cubic NaK2Sb (Fm-3m, cubic) was studied in ML-hybrid DFT (HSE06), where its double refraction equals 0.00.

Within ML-r2SCAN+U, Mn2V3S5 (R-3m) is found to have a net magnetization of 0.00 T.

hexagonal Sr2Pt6Ga3 (P-62m, hexagonal) was studied in ML-DFT (r2SCAN), where its wavelength of the dip in reflectivity equals 611 nm.

tetragonal CaIrPtGe2 (P4/nmm, tetragonal) was studied in ML-DFT (r2SCAN), where its intensity reflection coefficient at 633 nm equals 59 %.